Predictions of a model fitted to DFT for possibly hypothetical materials

Li2SrGeSe4 (space group I-42m, No. 121) by ML-r2SCAN+rVV10 -> bulk modulus 39 GPa
C9H11NO6W (space group P-1, No. 2) by ML-r2SCAN+rVV10 -> hole mass 10 m_e
BAs(110)/Lu interface by ML-r2SCAN -> interface energy -2.4 J/m²
cuprostibite (dicopper antimonide) by ML-r2SCAN -> phonon-limited resistivity at 300 K 9 μΩ cm
amorphous B-Si-O-N (cation ratio B:Si = 64:36, N/(N+O) = 0.25) by ML-r2SCAN (remark: a learned potential made the glass) -> static dielectric constant 4.1
SrCa2SnTe4 (space group Pmm2, No. 25), (121) surface plane by ML-r2SCAN -> ionization energy 4.4 eV
gadolinium antimonide (space group Pbcm, No. 57), (101) surface plane by ML-r2SCAN -> work function 3.8 eV
amorphous Fe–Ta–P (88 at.% Fe, 3 at.% Ta and 9 at.% P) by ML-r2SCAN (remark: a learned potential made the glass) -> formation energy 0.0 eV/atom
wurtzite-stannite Cu2CdSiSe4(110) with a cubic BaS(100) overlayer by ML-r2SCAN+rVV10 with HSE06 band edges -> valence offset (film less substrate) -0.6 eV
crystalline MoOs gate electrode on a-HfO2, with 2 interfacial O atoms per nm² by ML-r2SCAN (remark: a learned potential made the glass; this method failed a lab check) -> effective work function 4.5 eV
Rb7Ce3Ni3Pb4Se15 (space group P2_1/c, No. 14) by ML-r2SCAN and r2SCAN+rVV10 -> static permittivity 20
Zr2FeCo2Pd9Au4 (space group C2/m, No. 12), (100) surface plane by ML-r2SCAN -> work function 4.7 eV